Estimates from a network trained on simulations for known or invented materials (not simulated directly).

Compound	Space group	Theory	Modulus of elasticity in shear [GPa]
SrZrIr2Al	I-4m2	ML-r2SCAN	34.9
HfNi2	Fd-3m	ML-r2SCAN	90
La2MnRh3	P2/m	ML-r2SCAN	32.3
Ca4V3O7	Immm	ML-r²SCAN+U	91